SmSF (001) on cubic CdSe (110) / ML-r2SCAN+rVV10 with HSE06 band edges (remark: 4f levels left out) / barrier height for holes going from the film to the substrate: -0.95 eV
BaHfMgZrO$_6$ [C2/c] / ML-PBE0 (remark: without LO-TO splitting) / ω$_{max}$(Γ): 791 cm⁻¹
Pt(111) on YB-ended YB2(11−21) (aluminium diboride structure) / ML-r2SCAN+rVV10 (remark: this method failed a lab check) / interface separation energy: 4.32 J m⁻²
Cs2OTe2 [C2/m], (010) surface / ML-r2SCAN+rVV10 / surface energy γ: 0.26 J m⁻²
CoCu$_2$ [I4$_1$/amd], (1 1 6) surface plane / ML-r2SCAN meta-GGA / energy of adsorption of NH$_3$ (r²SCAN meta-GGA): -0.84 eV
Zn2P7 [C2/m], Si on P's site / an ML model of the study of a defect (r2SCAN, against HSE06's band edges) (remark: further charges may be stable) / formation energy of the defect with the Fermi level at mid-gap, under growth conditions that favour it: 0.61 eV
CsRb$_2$F$_3$ [Immm], at 300 K / ML-r2SCAN meta-GGA / isotopically pure lattice thermal conductivity: 1.40 W/mK
Rb$_2$TaSbO$_6$ [Fm-3m] / ML-r2SCAN meta-GGA / B$_0$: 189 GPa
Ca2ZnCrN4 [Pmn21] / ML-r2SCAN meta-GGA / estimated VBM–CBM gap: 1.42 eV
CuAlS$_2$ [I-42d], copper vacancy ($\mathrm{V_{Cu}}$) diffusion, ion charge: 1, path: the easiest / ML-HSE06 on a learned potential's paths / migration barrier: 0.86 eV
FeCo$_2$Ga/GaAs (001) Schottky junction / ML-r2SCAN meta-GGA / interfacial energy σ: 2.04 J m⁻²
Pt$_2$IrB [Cmcm], (0 1 0) surface plane / ML-r2SCAN meta-GGA / WF: 5.48 eV
β-Al$_{1.25}$In$_{0.25}$Ga$_{0.5}$O$_3$/β-Al$_x$In$_{1-x}$GaO$_3$ (x = 0.75), pseudomorphic on β-AlGaO$_3$(001) / an ML model of a dielectric-dependent hybrid+SOC (remark: this method failed a lab check) / barrier height for holes going from the first layer to the second layer: -0.19 eV
Mo (110) deposited on LaGaO$_3$ (120) / ML-r2SCAN+rVV10 with HSE06 band edges / Schottky barrier to the conduction band: 1.95 eV
BaWO$_4$ (101)/KTaO$_3$ (110) interface / ML-r2SCAN+rVV10 (remark: this method failed a lab check) / work of separation per unit area: 0.72 J m⁻²
Zr2CuZn3 [Pmm2] / ML-r2SCAN meta-GGA / estimated VBM–CBM gap: 0.00 eV
Ba$_2$CaAg$_2$ [P1], interchange of one Ba atom and one Ag atom, charge: 0 / ML-r2SCAN meta-GGA / defect formation energy E$_{form}$ of a closely spaced antisite pair: 1.50 eV
Li7Ag32BiF40 [P1] / ML-G0W0 with spin-orbit coupling / estimated VBM–CBM gap: 1.75 eV
amorphous Ti$_{0.73}$Pb$_{0.13}$Ge$_{0.14}$O$_{1.87}$ / ML-r2SCAN+rVV10 (remark: a learned potential made the glass) / mass density (ρ): 4.72 g cm⁻³
CuAu2TiSe4 [P2/m], (001) surface / ML-r2SCAN+rVV10 / WF: 5.50 eV
NiV$_2$Cl$_6$ [C2/m] / ML-r2SCAN+rVV10 / hole effective mass: 11.5 mₑ
ZnAlSbTe [R3m], $\mathrm{Ge_{Zn}}$ defect / ML-DD-RSH-CAM (remark: further charges may be stable) / transition level ε(0/-) measured from the VBM: 1.85 eV
MgAu/O-terminated diamond (111) Schottky junction / ML-r2SCAN meta-GGA / interfacial energy σ: -4.45 J m⁻²
BaLaAlZrO6 [P1] / ML-r2SCAN meta-GGA / B$_0$: 171 GPa
BaLaEuZnO$_5$ [P-6], carriers: electrons / ML-HSE06 with spin-orbit coupling where it matters, over all directions / m$_e$*: 11.3 mₑ
PrOI (001) on RbYS$_2$ (10-14) / ML-r2SCAN+rVV10 with HSE06 band edges (remark: 4f levels left out) / barrier height for holes going from the film to the substrate: -1.53 eV
MnPt$_5$Ta [Pm-3m], (1 0 0) surface plane / ML-RPBE / DFT (RPBE) adsorption energy for H*: -0.37 eV
Mo$_2$SnC [P6$_3$/mmc] / ML-r2SCAN meta-GGA / electron-phonon resistivity at 300 K: 31.6 μΩ-cm
Rb2HfAs2 [Ibam] / ML-r2SCAN+rVV10 / static k value: 11.4
Si$_5$O(PO$_4$)$_6$ [R-3], $\mathrm{F_{O}}$ defect / ML-r2SCAN with HSE06 band edges (remark: further charges may be stable) / transition level ε(0/-) measured from the VBM: 4.98 eV
B$_2$S$_3$ [Cmc2$_1$], (0 2 1) surface plane / ML-r2SCAN+rVV10 / surface energy γ: 0.34 J m⁻²
K$_9$LiZn$_3$Ag$_2$Te$_3$O$_{18}$ [P2$_1$/c] / ML-r2SCAN meta-GGA / m$_e$*: 0.52 mₑ